β-Al0.5In0.5GaO3/β-Al0.25Ga1.75O3 on β-Al0.5In0.5GaO3(001) / an ML model of a dielectric-dependent hybrid+SOC (remark: this method failed a lab check) / valence band offset E_v(first layer) − E_v(second layer): 0.12 eV
Nb7CoP15O53 in P21 / ML-r²SCAN+U / bulk modulus K: 59 GPa
Pt in Al at 900 K / ML-DFT (r2SCAN) / Gibbs energy of GB segregation: -0.55 eV
Ba3Ga3SbSi2O14 in P321, trigonal / ML-DFT (r2SCAN) / α_V/3 at room temperature: 6.4 ppm/°C
Ga2SbAs in P-4m2, interstitial Pd / an ML model of the study of a defect (r²SCAN+rVV10, against HSE06's band edges) (remark: further charges may be stable) / defect formation energy at mid-gap under the most favorable growth conditions: 1.60 eV
a-Mg0.37Si0.35Y0.19Al0.09O0.74N0.5 / ML-DFT (r2SCAN) (remark: a learned potential made the glass) / E_form: -2.33 eV per atom
MgSiMoO5 in C2/c / ML-hybrid DFT (HSE06) / predicted VBM–CBM gap: 1.25 eV
LaYAsO2 in I4mm, tetragonal / ML-hybrid DFT (HSE06) / predicted VBM–CBM gap: 0.00 eV
Ga0.1875In0.8125As/AlSb0.5As0.5 heterojunction, coherently strained to (001)-oriented In0.625Al0.375As / ML-HSE06+SOC (remark: this method failed a lab check) / conduction band offset E_c(second layer) − E_c(first layer): 1.04 eV
Co71B25C4 amorphous alloy / ML-DFT (r2SCAN) (remark: a learned potential made the glass) / E_form: 0.05 eV per atom
monolayer SnS in contact with CoSi2(111) / ML-r²SCAN+rVV10 with HSE06 band edges (remark: this method failed a lab check) / E_c − E_F at the interface: 1.32 eV
AlN in Fm-3m, Er on Al's site / ML-hybrid DFT (HSE06) (remark: further charges may be stable; 4f levels left out) / (+1/0) defect level above the top of the valence band: 0.17 eV